Predictions of a model fitted to DFT for materials that may not exist (not simulated directly)

ML-r2SCAN with HSE06 band edges predicts that an O-on-Si antisite in ThSi$_{3}$O$_{8}$ in C2/m, monoclinic (under the most favorable growth conditions for the defect) (remark: further charges may be stable) has a formation energy with the Fermi level at midgap of 6.11 eV.
ML-HSE06+SOC gives Si0.59375Ge0.40625/Si0.5Ge0.5 on Si0.875Ge0.125(001) (remark: this method failed a lab check) a conduction band offset E$_{c}$(Si$_{0.5}$Ge$_{0.5}$) − E$_{c}$(Si$_{0.59375}$Ge$_{0.40625}$) of 0.04 eV.
ML-r2SCAN with HSE06's shift gives Y$_{0.47}$P$_{0.41}$Si$_{0.12}$O$_{1.743}$N$_{0.152}$ glass (remark: a learned potential made the glass; this method failed a lab check) a predicted optical gap E$_{opt}$ from Tauc extrapolation of 5.90 eV.
an ML model of a learned potential gives amorphous Al50Si28La22 oxide a mass density of 3.61 g cm⁻³.
ML-HSE06+SOC predicts that the GaAs$_{1-x}$Sb$_{x}$ (x = 0.6875)/GaAs heterojunction, pseudomorphic on InP(001) (remark: this method failed a lab check) has a conduction band offset E$_{c}$(GaAs) − E$_{c}$(GaAs$_{0.3125}$Sb$_{0.6875}$) of -0.35 eV.
ML-r2SCAN with HSE06 band edges gives BaSi6 on Si(111), with segregated Au (remark: this method failed a lab check) a Schottky barrier height for electrons of 0.61 eV.
ML-r2SCAN predicts that Pb$_{2}$RaSn$_{2}$O$_{7}$ in C2/c, monoclinic has a static dielectric constant κ of 25.0.
ML-r2SCAN predicts that MgZn3Cd4Te2S6 in I-42d has a modulus of rigidity of 21.0 GPa.
ML-r2SCAN+rVV10 gives CuBeGaSe3 in I-42d a m$_{e}$* of 0.191 mₑ.
ML-r2SCAN+rVV10 predicts that tetragonal Pd$_{4}$S(110) grown on cubic TiCoSb(110) (remark: this method failed a lab check) has an ideal work of separation of 3.44 J/m2.
ML-HSE06+D3 predicts that ordered Mo$_{0.5}$W$_{0.5}$O$_{3}$ in I$\bar{4}$m2, tetragonal has a predicted E$_{g}$ of 2.63 eV.
ML-r2SCAN with HSE06 band edges predicts that a Cd vacancy in NaCdSiSe$_{3}$ in Pnma, orthorhombic (remark: further charges may be stable) has a trap level E$_{t}$ − E$_{v}$ (0/−1) of 0.73 eV.
ML-r2SCAN+rVV10 gives cubic LaZn(110) grown on hexagonal BN(0001) (remark: this method failed a lab check) an ideal work of separation of 0.36 J/m2.
ML-r2SCAN predicts that MnCo$_{2}$Ni in F$\bar{4}$3m, cubic has a predicted E$_{g}$ of 0.00 eV.
ML-r2SCAN+rVV10 with HSE06 band edges predicts that P63/mmc MoSe2(0001) on F-43m AlSb(110) has a valence band offset E$_{v}$(MoSe$_{2}$) − E$_{v}$(AlSb) of -0.28 eV.
ML-r2SCAN gives SrGe on an AlAs(001) substrate an interface energy per unit area of -0.20 J/m2.